Estimated by a model fitted to DFT

| Formula | Symmetry | System | Theory | Remark | Result |
|---|---|---|---|---|---|
| HfO2 | P21/c | interstitial yttrium diffusion, monoclinic, charge +3 | surrogate HSE06 | - | migration energy 2.34 eV |
| 2H-WS2 | P63/mmc | Sn on W's site next to Zn on W's site | estimated HSE06 | shallow levels aren't counted | 0/-1 level relative to the VBM 0.13 eV |
| silicon | - | Pt on Si's site next to interstitial Ni | surrogate HSE06 | - | binding energy evaluated at mid-gap 0.53 eV |
| indium gallium zinc oxide (InGaZnO$_4$) | P2/m | defect pair of Al on the Ga site and vanadium at an interstitial site, ordered mixed crystal | ML-HSE06 | - | binding energy of the complex ((Al$_{\mathrm{Ga}}$-vanadium$_{\mathrm{i}}$)$^{••}$ from Al$_{\mathrm{Ga}}^{×}$ + vanadium$_{\mathrm{i}}^{••}$, energy released on pairing) 0.1 eV |
| zinc-blende SiGe | F-43m | complex of the B_Si substitutional defect and one Au atom in place of a host Ge atom at nearest-neighbour separation, an ordered alloy | surrogate HSE06 | shallow levels aren't counted | energy of the +1/0 transition below the conduction band bottom 1.05 eV |
| h-BN | P63/mmc | silicon in place of one boron atom next to tin substituting for boron | estimated HSE06 | - | binding energy associated with Si_B(0) + Sn_B(-1) → Si_B–Sn_B(-1) 0.79 eV |
| zinc-blende CdTe | - | S(i) in charge state -2 | ML-HSE06 | - | energy barrier for diffusion (excluding formation) 1.06 eV |
| bulk 2H-WSe2 | - | N on the Se sublattice directly beside Si on the W sublattice | ML-HSE06 | - | binding energy associated with N_Se(-1) + Si_W(0) → N_Se–Si_W(-1) 0.06 eV |
| CaF2 | Fm-3m | substitutional Be on the Ca sublattice next to Be on the Ca site | estimated HSE06 | shallow levels aren't counted | 0/-2 thermodynamic level below the CBM 1.36 eV |
| wurtzite ZnO | - | extra, interstitial K atom beside an Ag_Zn substitution | ML-estimated HSE06 | - | reaction energy gain for Ag_Zn(-1) + K_i(+1) → Ag_Zn–K_i(0) 0.82 eV |
| hexagonal La2O3 | P-3m1 | complex of one C atom in place of a host La atom and a single C atom replacing O at nearest-neighbour separation | ML-predicted HSE06 | - | pair binding energy at total charge -5 1.45 eV |
| Al2O3 | C2/m | interstitial cobalt diffusion, θ-phase, charge +2 | estimated r2SCAN | - | migration barrier 0.43 eV |